According to ML-DD-RSH-CAM, a Re_Mo center in tetragonal scandium molybdenum oxide Sc2MoO6 (space group #136) (remark: further charges may be stable) has a (+1/0) charge transition level above the VBM of 2.54 eV.

At the ML-r2SCAN with HSE06 band edges level, a Nd_Ca center in rhombohedral calcium neodymium zirconium oxide CaNd2ZrO6 (space group #146) (remark: further charges may be stable; 4f levels left out) shows a (+1/0) charge transition level above the VBM of 5.25 eV.